Values estimated by a neural network for materials that may not exist (not calculations):

According to ML-HSE06, CaMg$_2$Mn$_3$O$_6$ (Cmmm, #65) has an electronic dielectric constant of 3.79.
At the ML-r2SCAN level, the (130) surface plane of Hf$_3$InN (Cmcm, #63) shows a work function Φ of 3.96 eV.
According to ML-r2SCAN, Co$_{0.56}$Hf$_{0.28}$Fe$_{0.16}$ glass (remark: a learned potential made the glass) has a formation energy of -0.10 eV/atom.
At the ML-r2SCAN level, the (0001) surface plane of TaVI$_6$ (R3, #146) shows a γ$_{surf}$ of 0.03 J/m^2.